ML estimates

With ML-r2SCAN+rVV10, we obtain for trigonal BaZnO2(01-12) grown on spinel ZnRh2O4(100) (remark: this method failed a lab check) a work of separation W_sep of 2.77 J m⁻².

Calculations on C15 PrMg2(100) grown on cubic HfC(100) with ML-r2SCAN+rVV10 (remark: this method failed a lab check) yield a work of separation W_sep of 1.98 J m⁻².

With ML-r2SCAN+rVV10, we obtain for rhombohedral Sb(0001) grown on trigonal La2O3(01-11) (remark: this method failed a lab check) a work of separation W_sep of 0.37 J m⁻².

Calculations on orthorhombic NiSi(111) grown on orthorhombic SrNbO3(100) with ML-r2SCAN+rVV10 (remark: this method failed a lab check) yield a work of separation W_sep of 2.30 J m⁻².

With ML-r2SCAN+rVV10, we obtain for Heusler Co2MnGe(100) grown on rhombohedral NaNO3(10-14) (remark: this method failed a lab check) a work of separation W_sep of 1.55 J m⁻².

Calculations on body-centered tetragonal In(001) grown on antifluorite Be2C(111) with ML-r2SCAN+rVV10 (remark: this method failed a lab check) yield a work of separation W_sep of 0.61 J m⁻².

Calculations on P6/mmm LaGa2(0001) on Im-3m W(100) with ML-r2SCAN+rVV10 (remark: this method failed a lab check) yield a work of separation W_sep of 4.08 J m⁻².

Calculations on tetragonal LaOCl(001) grown on fcc Cu(111), lattice match 3 with ML-r2SCAN+rVV10 (remark: this method failed a lab check) yield a work of separation W_sep of 0.65 J m⁻².

Calculations on monoclinic NbSb2(20-1) grown on cubic PtSn2(110) with ML-r2SCAN+rVV10 (remark: this method failed a lab check) yield a work of separation W_sep of 1.20 J m⁻².

With ML-r2SCAN+rVV10, we obtain for cubic Ca(111) grown on hexagonal NbSi2(10-10), lattice match 2 (remark: this method failed a lab check) a work of separation W_sep of 2.33 J m⁻².

With ML-r2SCAN+rVV10, we obtain for P4/mbm Hf3Si2(100) on Pnma Ca2Si(001) (remark: this method failed a lab check) a work of separation W_sep of 2.04 J m⁻².

With ML-r2SCAN+rVV10, we obtain for Cm B4C(010) on C2/m Al2O3(100) (remark: this method failed a lab check) a work of separation W_sep of 1.19 J m⁻².

Calculations on cubic CoGa(110) grown on trirutile MgSb2O6(001) with ML-r2SCAN+rVV10 (remark: this method failed a lab check) yield a work of separation W_sep of 2.07 J m⁻².

Calculations on rhombohedral Sb(0001) grown on fluorite CaF2(110) with ML-r2SCAN+rVV10 (remark: this method failed a lab check) yield a work of separation W_sep of 0.26 J m⁻².

Calculations on orthorhombic Ba3P4(010) grown on cubic Sr3SnO(100), lattice match 2 with ML-r2SCAN+rVV10 (remark: this method failed a lab check) yield a work of separation W_sep of 1.05 J m⁻².

Calculations on Pnma CuSbS2(001) on Pca21 HfO2(100) with ML-r2SCAN+rVV10 (remark: this method failed a lab check) yield a work of separation W_sep of 0.62 J m⁻².